formula  symmetry  system  method  remark  result
Co92Hf5Nb3 glass (at.%)  -  -  ML-DFT-r2SCAN  a learned potential made the glass  mass density (ρ) 9.46 g/cm3
monoclinic Na2NHSO3  P21/m, #11  -  ML-DFT-HSE06  -  electronic dielectric constant 2.28
BL FeBr3  -  -  ML-r²SCAN+rVV10  this method failed a lab check  separation work 0.202 J/m²
tetragonal Ni3InHf5O3  P4/mmm, #123  -  ML-r²SCAN+rVV10  -  plasma frequency 3.17 eV
cubic SnTi3B  Pm-3m, #221  (210) surface  ML-DFT-r2SCAN  -  workfunction 3.95 eV
triclinic Ga14AlYO24  P-1, #2  (1-11) surface  ML-DFT-r2SCAN  -  valence band maximum below the vacuum level 6.92 eV
Sc3Si5 contact to CdSe (10-10)  -  -  ML-DFT-r2SCAN  -  specific interface energy γ_i -0.48 J/m²
monoclinic TiCa4N4  P21/c, #14  Li_Ca, in the growth regime where the defect forms most readily  ML-r²SCAN with HSE06 band edges  further charges may be stable  ΔH_f (E_F = E_VBM + E_g/2) 1.17 eV
monoclinic Cu7Ga11YCa2  P2/m, #10  -  ML-DFT-r2SCAN  -  estimated band gap 0.00 eV
K3BAs2  C2/c  Be on B's site  ML-r²SCAN+rVV10 with HSE06 band edges  further charges may be stable  (0/1-) defect level above the top of the valence band 0.79 eV
triclinic Y2Ba2S5  P-1, #2  (110) surface  ML-r²SCAN+D4  -  valence band maximum below the vacuum level 4.95 eV
rhombohedral Rb3B6O10Cl  R3m, #160  neutral V_O, O-rich growth conditions  ML-DFT-r2SCAN  -  formation energy 6.16 eV
NiSnO2  Cmmm  -  ML-DFT-r2SCAN  -  elastic shear modulus 35.3 GPa
orthorhombic BaC4As4H2S6  Pbcn, #60  -  ML-r²SCAN+rVV10  -  effective hole mass 2.08 m_0
orthorhombic ScMgPO  Pmma, #51  -  ML-DFT-r2SCAN  -  estimated band gap 0.45 eV
tetragonal GeSi15S32  I-4, #82  -  ML-DFT-r2SCAN  -  static dielectric constant κ 5.94
hexagonal IrOsMoLi  P6/mmm, #191  (30-31) surface  ML-r²SCAN+rVV10  -  surface formation energy 2.96 J/m²
orthorhombic AcCs3F6  Amm2, #38  -  ML-DFT-r2SCAN  without LO-TO splitting  highest-frequency Γ mode without LO–TO splitting 371 cm⁻¹
monoclinic LaNdSr2O5  P21, #4  -  ML-DFT-r2SCAN  -  clamped-ion permittivity ε_∞ computed with the r2SCAN functional 3.90
trigonal ZnCuPaP2  P3m1, #156  temperature: 300 K  ML-DFT-r2SCAN  -  lattice thermal conductivity κ_pure of isotopically pure material 5.7 W/(m K)
monoclinic ReO3F (perrhenyl fluoride)  P21/c, #14  -  ML-r²SCAN+rVV10  without LO-TO splitting  highest-frequency Γ mode without LO–TO splitting 1062 cm⁻¹
NaBeSb  P63mc  -  ML-HSE06+D3  -  formation energy -0.28 eV atom⁻¹
orthorhombic IrSc  Cmcm, #63  -  ML-DFT-r2SCAN  -  resistivity ρ at 300 K 14.6 μΩ-cm
amorphous Ge42Sn17Sb8Te33  -  -  ML-r²SCAN+rVV10  a learned potential made the glass  formation energy 0.04 eV atom⁻¹
4H-SiC covered by amorphous Mg0.7Ta0.3O1.45  -  -  ML-r²SCAN with hybrid band edges  a learned potential made the glass; this method failed a lab check  conduction-band offset ΔE_c (Mg0.7Ta0.3O1.45 relative to 4H-SiC) 0.51 eV
orthorhombic CoBaOS  Cmcm, #63  neutral V_S, S-rich growth conditions  ML-DFT-r2SCAN  -  formation energy 3.95 eV
GaN covered by amorphous Zr0.7Tb0.3O1.59N0.18  -  -  ML-r²SCAN with hybrid band edges  a learned potential made the glass; this method failed a lab check; 4f levels left out  conduction-band offset ΔE_c (Zr0.7Tb0.3O1.59N0.18 relative to GaN) 1.21 eV
triclinic Ni7Zn4MnGeO17  P-1, #2  -  ML-r²SCAN+U  -  B_0 188 GPa
orthorhombic InHg2NaS4  I222, #23  -  ML-r²SCAN+rVV10  -  effective hole mass 1.23 m_0
Si covered by amorphous Zn0.7Ge0.3O1.3  -  -  ML-r²SCAN with hybrid band edges  a learned potential made the glass; this method failed a lab check  conduction-band offset ΔE_c (Zn0.7Ge0.3O1.3 relative to Si) -0.46 eV
Ti3AlC (100) on a NdCuS2 (001) substrate  -  -  ML-r²SCAN+rVV10  this method failed a lab check  interface separation energy 2.02 J/m²
Ba0.5Ca0.5SnO3/KTa0.5Nb0.5O3 on NaTaO3(001)  -  -  an ML model of a dielectric-dependent hybrid + spin-orbit coupling  this method failed a lab check  valence-band edge of Ba0.5Ca0.5SnO3 above that of KTa0.5Nb0.5O3 -0.40 eV